Calculated results with some random noise added

α-Al2O3 (R-3c), nearest-neighbor pair of an O vacancy and a Hf_Al substitution
functional: approximate HSE06
ε(-1/-2) − E_V: 7.65 eV

monoclinic HfO2, Sn_Hf-F_i complex
functional: approximate HSE06
remark: Sn_Hf–F_i can rearrange into a lower defect
energy of the -1/-3 transition above the valence band top: 4.35 eV